At the ML-r²SCAN+rVV10 with HSE06 band edges level, a Sb (0001)/SnO2-ended BaSnO3 (001) stack shows an electron barrier of 0.1 eV. At the ML-r²SCAN+rVV10 with HSE06 band edges level, NiAl(110) on LaPO4(010) (monazite structure) shows an electron barrier of 3.4 eV. At the ML-r²SCAN+rVV10 with HSE06 band edges level, a RuAl (110)/Ta3N5 (110) stack shows an electron barrier of 0.5 eV. At the ML-r²SCAN+rVV10 with HSE06 band edges level, a Pd (111)/β-silicon nitride-structured Si3N4 (10−10) stack shows an electron barrier of 4.0 eV. At the ML-r²SCAN+rVV10 with HSE06 band edges level, a Cu (111)/β-gallia-structured Ga2O3 (100) stack shows an electron barrier of 0.6 eV. According to ML-r²SCAN+rVV10 with HSE06 band edges, Os(0001) on BeO(10−10) (wurtzite structure) has an electron barrier of 5.6 eV. According to ML-r²SCAN+rVV10 with HSE06 band edges, RuAl(110) on Nb2O5(100) (B-type pentoxide structure) has an electron barrier of 0.6 eV. At the ML-r²SCAN+rVV10 with HSE06 band edges level, Zn(0001) on PbF2(110) (fluorite structure) shows an electron barrier of 2.1 eV.